## InGaAs (68.75% In)–Hg0.0625Cd0.9375S0.75Se0.25 heterointerface, coherently strained to (001)-oriented In0.0625Al0.9375Sb
ML-HSE06 with spin–orbit coupling results
remark: this method failed a lab check
electron barrier from the first layer into the second: 0.35 eV

## amorphous Si78Ca14Al8 oxide
ML-r2SCAN meta-GGA results
remark: a learned potential made the glass
formation energy: -2.99 eV/atom

## VSe2 contact to MoTe2 monolayer
ML-r2SCAN+rVV10 with HSE06 band edges results
remark: this method failed a lab check
electron barrier: 1.18 eV

## In3AlP4 (P-43m), Sn on In's site
ML-DD-RSH-CAM results
remark: further charges may be stable
transition level above valence band (+1/0): 2.09 eV